Estimated by a model fitted to DFT

With ML-estimated r2SCAN+rVV10, we obtain for a NbIr3(111)/Mg2PN3(100) stack (remark: this method failed a lab check: work of separation) a work of separation W_sep of 1.8 J/m2.
Calculations on R3c BiFeO3(11-20) on F-43m ZnS(110) with ML-estimated r2SCAN+rVV10 yield a work of separation W_sep of 1.2 J/m2.